In place of calculations or measurements, all entries below give a machine-learned model's estimate of what the named method would yield. Some random noise has been added.

For hexagonal La2O3 containing Na on the La sublattice and the Al_i defect as nearest neighbours, we find the ML-predicted HSE06 complex binding energy (sum of the two neutral formation energies minus that of the neutral pair) to be 6.9 eV.
In the ML-predicted r2SCAN description of the Sn-on-Ge substitution at the interface that Ge(111) forms with NiSi2 (remark: an idealized interface), the energy of segregation (dopant at the optimal interface site minus dopant in the semiconductor) is -0.2 eV.
For a system consisting of a single Ga2Zn2V defect in germanium (remark: all defects neutral), the ML-predicted HSE06 total vacancy-dopant binding energy is 2.8 eV.
When a layer of La(111) on a substrate of Hf-ended aluminium diboride-type HfB2(0001) with 10.5 atoms/nm² of Cl sandwiched between them (remark: this method has passed no lab check, and failed one on pairs that react) is treated with ML-predicted r2SCAN+rVV10, the interfacial work of separation is 0.76 J/m².
Evaluating the segregation energy for the ZrGe/Ge(110) interface with P on a host lattice site (remark: an idealized interface) with ML-predicted r2SCAN gives -1.4 eV.
